Estimated by a model fitted to DFT

[surrogate r²SCAN+rVV10] P6/mmm HfB2(0001) on R-3c GaF3(01-12) (remark: this method failed a lab check: work of separation): work of separation = 2.9 J/m²
[surrogate r²SCAN+rVV10] P2_1/m MoTe2(001) on P6_3/mmc Mo2GaC(10-10): work of separation = 0.8 J/m²
[surrogate r²SCAN+rVV10] Fm-3m Au(111) on Fd-3m Pd13Te3(111): work of separation = 2.6 J/m²
[surrogate r²SCAN+rVV10] F-43m BeSe(110) on Fm-3m PbSe(100): work of separation = 0.3 J/m²
[surrogate r²SCAN+rVV10] I-42d CdSnAs2(100) on I4/mmm Ba2ZnN2(001): work of separation = 0.9 J/m²
[surrogate r²SCAN+rVV10] R32 Ni3S2(10-11) on F-43m GaAs(110) (remark: this method failed a lab check: work of separation): work of separation = 0.7 J/m²
[surrogate r²SCAN+rVV10] P-3m1 ZrTe2(0001) on R-3m RbHoO2(10-14) (remark: this method failed a lab check: work of separation): work of separation = 0.4 J/m²
[surrogate r²SCAN+rVV10] Fm-3m NiSi2(111) on F-43m BeSe(111)A (remark: this method failed a lab check: work of separation): work of separation = 1 J/m²
[surrogate r²SCAN+rVV10] I4/mcm Mo5Si3(110) on P6/mmm SrPd5(0001): work of separation = 4.2 J/m²
[surrogate r²SCAN+rVV10] Pm-3m CsHgF3(100) on Fm-3m MgO(100): work of separation = 1 J/m²
[surrogate r²SCAN+rVV10] C2/m NbTe2(10-1) on Im-3m Ta(100): work of separation = 2.1 J/m²
[surrogate r²SCAN+rVV10] F-43m NiMnSb(111) on Fm-3m ZrO2(111) (remark: this method failed a lab check: work of separation): work of separation = 1.5 J/m²
[surrogate r²SCAN+rVV10] P6_222 TaGe2(10-10) on Cc Cu2GeSe3(010) (remark: this method failed a lab check: work of separation): work of separation = 1.6 J/m²
[surrogate r²SCAN+rVV10] I4/mcm Cr5B3(101) on Immm K2PtS2(011) (remark: this method failed a lab check: work of separation): work of separation = 1.4 J/m²
[surrogate r²SCAN+rVV10] Fm-3m Yb(111) on I4/mmm MoSi2(001): work of separation = 2.9 J/m²
[surrogate r²SCAN+rVV10] Pnma BaCl2(001) on F-43m CdTe(111)B: work of separation = 0.5 J/m²
[surrogate r²SCAN+rVV10] RuAl(110)/TaN-terminated ε-Fe2N-structured Ta2N(−12−11) (remark: this method has passed no lab check, and failed one on pairs that react): work of separation = 4.4 J/m²
[surrogate r²SCAN+rVV10] Fm-3m Ir2P(110) on I-42d CuBSe2(101) (remark: this method failed a lab check: work of separation): work of separation = 2 J/m²
[surrogate r²SCAN+rVV10] P6/mmm TaB2(10-11) on Fddd SrN6(011) (remark: this method failed a lab check: work of separation): work of separation = 0.7 J/m²
[surrogate r²SCAN+rVV10] Pm-3m TmTl(111) on R-3m PtCoO2(0001): work of separation = 4.9 J/m²
[surrogate r²SCAN+rVV10] I41/amd BaCu2O2(001) on I-4 ZnIn2Se4(100): work of separation = 0.8 J/m²
[surrogate r²SCAN+rVV10] P-6m2 MoP(10-11) on Fm-3m LaTe(100): work of separation = 1.9 J/m²
[surrogate r²SCAN+rVV10] C2/m Ni3Sn4(100) on P6_3/mmc Ta2AlC(0001): work of separation = 3.9 J/m²
[surrogate r²SCAN+rVV10] Pm-3m MgAg(100) on Cmc2_1 MoP2(010): work of separation = 2 J/m²